Surrogate-model predictions

ML-estimated HSE06 gives a pair made of substitutional beryllium on the silicon site and substitutional boron on the silicon site in beta-silicon nitride an association energy (p-type limit, E_F = E_v, energy released on pairing) of 1.1 eV.
surrogate HSE06 gives a pair made of substitutional yttrium on the indium site and substitutional rhenium on the zinc site in IGZO (P2/m) (ordered mixed crystal) an association energy (E_F = E_v + E_g/2, energy released on pairing) of 0.07 eV.
surrogate HSE06 predicts that a pair made of substitutional lithium on the gallium site and substitutional hafnium on the gallium site in α-gallium nitride has an association energy (E_F = E_v + E_g/2, energy released on pairing) of 1.19 eV.
ML-estimated HSE06 gives Au on Si's site next to Sc on C's site in 4H-SiC (P63mc) an association energy ((Au_Si-Sc_C)^{••} from Au_Si^{×} + Sc_C^{••}, energy released on pairing) of 2.41 eV.
ML-HSE06 predicts that a pair made of substitutional iron on the gallium site and substitutional calcium on the gallium site in ZB gallium arsenide has an association energy (neutral pair from neutral constituents, energy released on pairing) of 0.25 eV.
ML-predicted HSE06 predicts that a pair made of substitutional yttrium on the boron site and substitutional lanthanum on the boron site in c-boron nitride has an association energy ((La_B-Y_B)′ from La_B^{×} + Y_B^{×} + e⁻, energy released on pairing) of 0.36 eV.
surrogate HSE06 gives P on O's site next to interstitial H in bixbyite In2O3 (Ia-3) an association energy ((P_O-H_i)^{••} from P_O^{•} + H_i^{•}, energy released on pairing) of 0.15 eV.
estimated HSE06 gives Ta on Hf's site next to interstitial Li in monoclinic HfO2 (P21/c) an association energy ((Ta_Hf-Li_i)′ from Ta_Hf′ + Li_i^{×}, energy released on pairing) of 0.42 eV.